anti-K2NiF4-type Ca4P2O, P–Ca antisite pair, charge: 0 by ML-r2SCAN+rVV10 => energy to exchange two nearby atoms 7.0 eV
Ti5Sn3 on N-terminated diamond(001) by ML-r2SCAN => interface energy 1.5 J/m²